Ge/Hg0.1875Zn0.8125Se on GaAs0.6875Sb0.3125(001) was studied in ML-HSE06 with spin–orbit coupling (remark: this method failed a lab check), where its electron barrier from the first layer into the second equals -0.02 eV.

Within ML-HSE06 with spin–orbit coupling, an In0.4375Al0.25Ga0.3125As0.4375Sb0.5625/CdS0.5Se0.5 heterostructure on CdSe(001) (remark: this method failed a lab check) is found to have an electron barrier from the first layer into the second of -0.39 eV.

Within ML-HSE06 with spin–orbit coupling, a MgTe/Zn0.0625Cd0.9375Te heterostructure on MgTe(001) (remark: this method failed a lab check) is found to have an electron barrier from the first layer into the second of -1.02 eV.

an InAs/In0.5Al0.5As0.75Sb0.25 heterostructure on In0.125Al0.875Sb(001) was studied in ML-HSE06 with spin–orbit coupling (remark: this method failed a lab check), where its electron barrier from the first layer into the second equals 0.66 eV.

an In0.1875Al0.8125As0.0625P0.9375/Al0.9375Ga0.0625As heterostructure on Al0.9375Ga0.0625As(001) was studied in ML-HSE06 with spin–orbit coupling (remark: this method failed a lab check), where its electron barrier from the first layer into the second equals 0.29 eV.

Within ML-HSE06 with spin–orbit coupling, an In0.375Al0.4375Ga0.1875N/In0.375Al0.625N heterostructure on GaN(10−10) (remark: this method failed a lab check) is found to have an electron barrier from the first layer into the second of 0.14 eV.

a ZnSe0.9375Te0.0625/Sn0.6875Ge0.3125 heterostructure on Si0.59375Ge0.40625(001) was studied in ML-HSE06 with spin–orbit coupling (remark: this method failed a lab check), where its electron barrier from the first layer into the second equals -0.26 eV.

an Al0.5Ga0.5As/Al0.3125Ga0.6875As heterostructure on InP(001) was studied in ML-HSE06 with spin–orbit coupling (remark: this method failed a lab check), where its electron barrier from the first layer into the second equals -0.21 eV.

an In0.4375Ga0.5625As/Al0.625In0.375As0.625Sb0.375 heterostructure on In0.5Al0.5As(001) was studied in ML-HSE06 with spin–orbit coupling (remark: this method failed a lab check), where its electron barrier from the first layer into the second equals 0.84 eV.

Within ML-HSE06 with spin–orbit coupling, a Si0.15625Ge0.84375/Hg0.1875Zn0.1875Mg0.625S0.625Se0.375 heterostructure on Ge(001) (remark: this method failed a lab check) is found to have an electron barrier from the first layer into the second of -0.19 eV.

Within ML-HSE06 with spin–orbit coupling, an InAs0.25P0.75/Al0.375Ga0.625Sb heterostructure on AlSb(110) (remark: this method failed a lab check) is found to have an electron barrier from the first layer into the second of 1.05 eV.

Within ML-HSE06 with spin–orbit coupling, an In0.4375Ga0.5625As0.9375Sb0.0625/Zn0.375Cd0.625Se heterostructure on InP(001) (remark: this method failed a lab check) is found to have an electron barrier from the first layer into the second of 0.17 eV.

Si0.21875Ge0.78125/Hg0.1875Zn0.5625Mg0.25S on Ge(001) was studied in ML-HSE06 with spin–orbit coupling (remark: this method failed a lab check), where its electron barrier from the first layer into the second equals -0.24 eV.

a Cd0.5Mg0.5Te/CdTe heterostructure on Hg0.625Mg0.375Te(001) was studied in ML-HSE06 with spin–orbit coupling (remark: this method failed a lab check), where its electron barrier from the first layer into the second equals -0.47 eV.

Within ML-HSE06 with spin–orbit coupling, an Al0.0625Ga0.9375As0.75P0.25/GaAs heterostructure on InP(001) (remark: this method failed a lab check) is found to have an electron barrier from the first layer into the second of -0.15 eV.

Within ML-HSE06 with spin–orbit coupling, a ZnSe0.1875Te0.8125/Al0.6875Ga0.3125Sb heterostructure on InP(001) (remark: this method failed a lab check) is found to have an electron barrier from the first layer into the second of -0.19 eV.

Within ML-HSE06 with spin–orbit coupling, an In0.375Al0.625As/In0.125Al0.0625Ga0.8125Sb heterostructure on GaSb(001) (remark: this method failed a lab check) is found to have an electron barrier from the first layer into the second of 0.18 eV.

Within ML-HSE06 with spin–orbit coupling, In0.25Ga0.75As0.4375P0.5625/AlAs0.5P0.5 on GaAs(110) (remark: this method failed a lab check) is found to have an electron barrier from the first layer into the second of -0.10 eV.

an InAs0.75P0.25/In0.75Al0.25As0.4375P0.5625 heterostructure on In0.8125Ga0.1875P(110) was studied in ML-HSE06 with spin–orbit coupling (remark: this method failed a lab check), where its electron barrier from the first layer into the second equals 0.44 eV.

Within ML-HSE06 with spin–orbit coupling, an AlSb/In0.375Al0.1875Ga0.4375Sb heterostructure on GaSb(001) (remark: this method failed a lab check) is found to have an electron barrier from the first layer into the second of -0.35 eV.

In0.625Ga0.375As0.8125P0.1875/In0.25Ga0.75As0.5Sb0.5 on InP(001) was studied in ML-HSE06 with spin–orbit coupling (remark: this method failed a lab check), where its electron barrier from the first layer into the second equals 0.34 eV.

Within ML-HSE06 with spin–orbit coupling, an In0.75Al0.25P/In0.6875Al0.3125As0.375P0.625 heterostructure on InP(110) (remark: this method failed a lab check) is found to have an electron barrier from the first layer into the second of -0.03 eV.

Within ML-HSE06 with spin–orbit coupling, an InAs/CdSe0.6875Te0.3125 heterostructure on Zn0.125Cd0.875Se(001) (remark: this method failed a lab check) is found to have an electron barrier from the first layer into the second of 0.40 eV.

a Pt/Si0.875Sn0.125 heterostructure on Si(001) was studied in ML-HSE06 with spin–orbit coupling (remark: this method failed a lab check), where its electron barrier from the first layer into the second equals -0.17 eV.

Si0.125Ge0.875/Si0.6875Ge0.3125 on Ge(001) was studied in ML-HSE06 with spin–orbit coupling (remark: this method failed a lab check), where its electron barrier from the first layer into the second equals -0.54 eV.

Within ML-HSE06 with spin–orbit coupling, In0.5Ga0.5As0.75P0.25/AlP0.3125Sb0.6875 on InP0.9375Sb0.0625(110) (remark: this method failed a lab check) is found to have an electron barrier from the first layer into the second of 0.79 eV.

Within ML-HSE06 with spin–orbit coupling, an In0.875Al0.125As/Al0.875Ga0.125As0.1875Sb0.8125 heterostructure on InAs(001) (remark: this method failed a lab check) is found to have an electron barrier from the first layer into the second of 1.15 eV.

Within ML-HSE06 with spin–orbit coupling, In0.25Al0.6875Ga0.0625N/Al0.8125Ga0.1875N on Al0.625Ga0.375N(0001) (remark: this method failed a lab check) is found to have an electron barrier from the first layer into the second of 1.11 eV.

a ZnS0.1875Te0.8125/AlAs0.5Sb0.5 heterostructure on GaAs0.3125Sb0.6875(001) was studied in ML-HSE06 with spin–orbit coupling (remark: this method failed a lab check), where its electron barrier from the first layer into the second equals -0.09 eV.

an Al0.4375Ga0.5625N/In0.1875Al0.4375Ga0.375N heterostructure on GaN(0001) was studied in ML-HSE06 with spin–orbit coupling (remark: this method failed a lab check), where its electron barrier from the first layer into the second equals -0.56 eV.

Within ML-HSE06 with spin–orbit coupling, a Si0.15625Ge0.84375/Sn heterostructure on Si0.25Ge0.75(001) (remark: this method failed a lab check) is found to have an electron barrier from the first layer into the second of -0.11 eV.

an In0.75Ga0.25As0.5625P0.4375/In0.125Al0.875As0.8125Sb0.1875 heterostructure on InP(001) was studied in ML-HSE06 with spin–orbit coupling (remark: this method failed a lab check), where its electron barrier from the first layer into the second equals 0.72 eV.